Surrogate-model predictions

According to surrogate HSE06, Re on Ga's site next to Si on Ga's site in zinc-blende GaP in F-43m has a binding energy for Re_Ga (q = 0) + Si_Ga (q = +1) ⇌ (Re_Ga–Si_Ga) (q = +1) (positive = bound) of 0.1 eV.

At the surrogate HSE06 level, the Cl-La pair (Clᵢ–La_Mo) in 2H-molybdenum disulfide shows a binding energy for Fermi level at the valence band maximum (positive = bound) of 0.75 eV.

At the ML-predicted HSE06 level, the Cu-Be pair (Cuᵢ–Beᵢ) in cadmium telluride (remark: shallow levels aren't counted) shows a (3+/1+) defect level above the top of the valence band of 1.05 eV.

According to ML-predicted HSE06, the Si-Pt pair (Siᵢ–Pt_Si) in silicon has a binding energy for Pt_Si (q = 0) + Siᵢ (q = +1) ⇌ (Pt_Si–Siᵢ) (q = +1) (positive = bound) of 2.32 eV.